Approximate values from a learned model for real and hypothetical materials (not first-principles results).

With ML-r²SCAN+rVV10, we obtain for amorphous Mg94Si6 oxide (remark: a learned potential made the glass) a Young modulus of 122 GPa.

Calculations on Ni65Au17Si18 glass with ML-DFT-r2SCAN (remark: a learned potential made the glass; the modulus is about 15% above a fully relaxed glass's) yield a Young modulus of 102 GPa.

Calculations on amorphous Si66H24N10 at 2.288 g/cm³ with ML-r²SCAN+rVV10 (remark: a learned potential made the glass) yield a Young modulus of 100 GPa.

Calculations on amorphous Al46Fe29Ta25 oxynitride with 50% N with ML-r²SCAN+rVV10 (remark: a learned potential made the glass) yield a Young modulus of 151 GPa.

With ML-r²SCAN+rVV10, we obtain for amorphous Hf55La28Co17 oxide (remark: a learned potential made the glass) a Young modulus of 114 GPa.

Calculations on amorphous Ti42Mg45Zn13 with ML-DFT-r2SCAN (remark: a learned potential made the glass; the modulus is about 15% above a fully relaxed glass's) yield a Young modulus of 64 GPa.

Calculations on amorphous Si67N33 (density 2.248 g/cm³) with ML-r²SCAN+rVV10 (remark: a learned potential made the glass) yield a Young modulus of 128 GPa.

Calculations on amorphous 52.8Ta2O5–42.5SiO2–4.7La2O3 (mol%) with ML-r²SCAN+rVV10 (remark: a learned potential made the glass) yield a Young modulus of 79 GPa.

With ML-r²SCAN+rVV10, we obtain for amorphous Ta68Bi32 oxide (remark: a learned potential made the glass) a Young modulus of 75 GPa.

With ML-r²SCAN+rVV10, we obtain for amorphous As47Ge15S33Te5 (remark: a learned potential made the glass) a Young modulus of 22.6 GPa.

Calculations on amorphous Ge52As48 with ML-r²SCAN+rVV10 (remark: a learned potential made the glass) yield a Young modulus of 54 GPa.

Calculations on amorphous La40Ba30Sc20Si10 oxide with ML-r²SCAN+rVV10 (remark: a learned potential made the glass) yield a Young modulus of 65 GPa.

With ML-r²SCAN+rVV10, we obtain for amorphous Si0.45Ca0.29Al0.26O1.091N0.326 (remark: a learned potential made the glass) a Young modulus of 105 GPa.

With ML-r²SCAN+rVV10, we obtain for amorphous 33.3In2O3–52SnO2–14.7SiO2 (mol%) (remark: a learned potential made the glass) a Young modulus of 110 GPa.

With ML-r²SCAN+rVV10, we obtain for amorphous Si0.62Mg0.17Y0.11Al0.1O1.276N0.299 (remark: a learned potential made the glass) a Young modulus of 112 GPa.

With ML-DFT-r2SCAN, we obtain for amorphous Co36Fe46Al18 (remark: a learned potential made the glass; the modulus is about 15% above a fully relaxed glass's) a Young modulus of 153 GPa.